Estimated by a model fitted to DFT

| formula | symmetry | case | theory | remark | depth of the +1/0 level below the CBM [eV] |
|---|---|---|---|---|---|
| HfO2 | Pca21 | Li on Hf's site next to interstitial H | estimated HSE06 | shallow levels aren't counted | 5.15 |